Estimates, from a fitted model

Columns: ML-estimated coefficient of thermal expansion [10⁻⁶/K]; ML-estimated enthalpy of formation ΔH_f [eV/atom]
Fe1.7Al0.3N0.65C0.27 12, -0.26
Nb2GaAu 9, -0.28
NaYbGeO4 9, -2.73
La3RhC4 9, -0.46
Bi2.95Ba0.05GaO6 [Cmc21] 11, -1.48
LiI0.2Cl0.8 [Fm-3m] 49, -1.95
Hf2Zr12CN3 7.4, -0.87
ErPb0.15Si0.85 11, -0.83
LiErS2 16, -2.10
SiGeTe3 14, -0.16
K8As2Se6O27 31, -1.44
Ti3Si0.23Ge0.77C2 9, -0.90
Mg2NiH6 18, -0.21
Re0.64Ir0.36 5.6, -0.24
Y0.97Yb0.03BS3 10, -1.46
YH13 28, -0.04
Ge2Mo4Ru9 8, -0.13
Ba3.95Sr0.05As2.6 17, -1.23
Hf0.99Zr0.01C 7.2, -1.09
LaHO2 [Pnma] 12, -2.81
BaHfGeO5 [C2/c] 7.3, -3.08